A fitted model's guesses for possibly hypothetical materials (not first-principles results):

When Fr$_2$PtP$_2$ [P$\bar{1}$] is calculated with ML-r2SCAN + SOC, the r2SCAN band gap with spin-orbit coupling is 0.85 eV. We ran ML-r2SCAN + SOC on RbSc$_3$Cr$_2$O$_8$(OH)$_6$ [R$\bar{3}$m] and found that its r2SCAN band gap with spin-orbit coupling is 2.97 eV. When CaAl$_2$Te$_4$ [Cccm] is calculated with ML-r2SCAN + SOC, the r2SCAN band gap with spin-orbit coupling is 1.62 eV. We ran ML-r2SCAN + SOC on KLiAl$_2$Cl$_8$ [R$\bar{3}$] and found that its r2SCAN band gap with spin-orbit coupling is 6.35 eV. When AuPO4 [I-4] is calculated with ML-r2SCAN + SOC, the r2SCAN band gap with spin-orbit coupling is 2.08 eV. When SrPb$_2$HgF$_8$ [Pmmm] is calculated with ML-r2SCAN + SOC, the r2SCAN band gap with spin-orbit coupling is 2.84 eV. We ran ML-r2SCAN + SOC on K$_3$SF [Pnma] and found that its r2SCAN band gap with spin-orbit coupling is 3.05 eV. When SrNa$_2$V$_4$O$_{12}$ [P4/nbm] is calculated with ML-r2SCAN + SOC, the r2SCAN band gap with spin-orbit coupling is 3.32 eV. We ran ML-r2SCAN + SOC on Ba$_6$Rh$_2$PBr$_3$ [C2/m] and found that its r2SCAN band gap with spin-orbit coupling is 1.09 eV. When Na$_2$Li$_2$TiO$_4$ [C2/m] is calculated with ML-r2SCAN + SOC, the r2SCAN band gap with spin-orbit coupling is 3.36 eV. We ran ML-r2SCAN + SOC on Bi$_4$S$_3$F$_6$ [I$\bar{4}$3d] and found that its r2SCAN band gap with spin-orbit coupling is 2.11 eV. When SrHfSnAu$_2$Se$_4$O$_3$ [C2/m] is calculated with ML-r2SCAN + SOC, the r2SCAN band gap with spin-orbit coupling is 0.44 eV. When Pb$_3$Ga$_3$Ti$_2$SbO$_{14}$ [P321] is calculated with ML-r2SCAN + SOC, the r2SCAN band gap with spin-orbit coupling is 3.09 eV. When LiCu$_2$BrCl$_2$ [P2$_1$/m] is calculated with ML-r2SCAN + SOC, the r2SCAN band gap with spin-orbit coupling is 2.08 eV. When NbVO$_5$ [Cmme] is calculated with ML-r2SCAN + SOC, the r2SCAN band gap with spin-orbit coupling is 2.30 eV. When CsNbOCl$_4$ [C2] is calculated with ML-r2SCAN + SOC, the r2SCAN band gap with spin-orbit coupling is 2.82 eV.